# A fitted model's guesses for real and hypothetical materials

ML-r²SCAN and r²SCAN+rVV10 predicts that Al2 In2 Mg1 Te8 Zn1 [I4mm] has an ε$_s$ of 10.

ML-r2SCAN meta-GGA predicts that MgGa$_2$O$_4$ (magnesium gallate) [P2$_1$/c] has an ε$_s$ of 9.

ML-r2SCAN meta-GGA predicts that BiSiSbO6 [P-31c] has an ε$_s$ of 23.

ML-r2SCAN meta-GGA gives O4 Pa1 Sm1 [Fd-3m] an ε$_s$ of 24.

ML-HSE06 hybrid DFT predicts that LaIn7Se20 [Cm] has an ε$_s$ of 16.

ML-r2SCAN meta-GGA gives Ca2 Hf1 O4 [Pbam] an ε$_s$ of 17.

ML-r²SCAN and r²SCAN+rVV10 gives Br1 F3 O1 [P2$_1$2$_1$2$_1$] an ε$_s$ of 6.2.

ML-r²SCAN and r²SCAN+rVV10 gives Ca2Te2PtO2F10 [P2/m] an ε$_s$ of 6.5.

ML-r²SCAN+U and HSE06 predicts that Al4 Ca1 Mo4 O9 S4 [Fd-3m] has an ε$_s$ of 11.

ML-r²SCAN+U and HSE06 gives CdMn(CO3)2 [P1] an ε$_s$ of 9.

ML-r²SCAN and HSE06 gives Ag2 Ca1 F8 Zn1 [P-1] an ε$_s$ of 7.

ML-r2SCAN meta-GGA predicts that Fe1 Ge1 Mn1 Ta1 [F-43m] has an ε$_s$ of 61.

ML-r2SCAN meta-GGA predicts that Zr2Mn5PdS2O20 [C2] has an ε$_s$ of 15.

ML-r²SCAN and r²SCAN+rVV10 gives LuOBr [P4/nmm] an ε$_s$ of 12.

ML-HSE06 hybrid DFT gives Cr8 O15 Ra1 V1 [Cmm2] an ε$_s$ of 13.

ML-r²SCAN and r²SCAN+rVV10 predicts that K6NaAgBrCl7 [C2/m] has an ε$_s$ of 5.8.

ML-r²SCAN+U+rVV10 and HSE06 gives B2 Co1 O6 Y1 [C2/c] an ε$_s$ of 11.

ML-HSEsol predicts that Bi2 Li4 Sr1 [R-3m] has an ε$_s$ of 16.

ML-r2SCAN meta-GGA predicts that Br2 O6 Zn1 [P2$_1$] has an ε$_s$ of 7.

ML-r2SCAN meta-GGA gives As2 B5 P2 Sb1 [I-42d] an ε$_s$ of 10.

ML-r2SCAN meta-GGA gives Tl$_2$BeF$_4$ (thallium fluoroberyllate) [Pnma] an ε$_s$ of 22.

ML-r2SCAN meta-GGA gives SrP$_2$O$_6$ (strontium metaphosphate) [P2$_1$/c] an ε$_s$ of 6.5.

ML-r²SCAN+rVV10 gives Ba1 Ca1 F4 [Cmc2$_1$] an ε$_s$ of 10.

ML-r²SCAN+rVV10 and HSE06 predicts that HgAs4 [P21/c] has an ε$_s$ of 18.